Estimates, from a fitted model

For each compound: ML-estimated electrical resistivity [μΩ·cm]; ML-estimated volume per atom [Å^3]; ML-estimated polycrystalline bulk modulus [GPa]; ML-estimated formation enthalpy [eV per atom]; ML-estimated Debye temperature [kelvin]
Ta₀.₆₉Mo₀.₃₁, 18 17.24 216 -0.13 290
CaC (calcium monocarbide), 60 19.59 54 -0.22 400
Ba₀.₉₇Yb₀.₀₃ (Im-3m, cubic), 52 62.6 9.4 -0.03 110
NiN (nickel mononitride), 42 8.90 200 0.13 520
ScSn₃, 29 23.8 61 -0.45 210
YbNi₂B₂Si, 52 11.63 173 -0.61 400
Ce₅TaPd, 190 29.6 33.9 -0.24 140
CeAl₁.₄₈Si₀.₅₂, 90 22.4 78 -0.66 350
PdSb₀.₉₂Bi₀.₀₈O, 58 16.00 124 -0.91 260
Sr₃HgN, 120 28.7 39.1 -0.60 210
TbCaAl, 78 28.5 42.8 -0.32 260
GdCo₂Sn, 80 17.17 113 -0.43 300
Ta₃GaSi, 80 16.13 200 -0.43 330
Al2Ni, 9 14.57 122 -0.47 490
Hf₂InFe, 68 18.59 127 -0.30 270
YInPt₃, 53 18.37 151 -0.90 230